Estimates for ideal, clean interfaces

| Formula | Theory | Work of separation [J/m²] |
|---|---|---|
| Fm-3m LaH2(110) on I41/amd YSi2(101) | ML-predicted r2SCAN+rVV10 | 1.49 |